These calculated values have been blurred a little, so none is exact

compound & space group & system & method & remark & binding energy associated with S_O(+4) + N_i(+2) → S_O–N_i(+6) [eV] \\
\hline
monoclinic HfO2 & P21/c & S_O-N_i pair & approximate HSE06 & S_O–N_i(+6) may not be converged; S_O–N_i can rearrange into a lower defect; N_i can rearrange into a lower defect; a level of S_O–N_i may be missing & -0.91 \\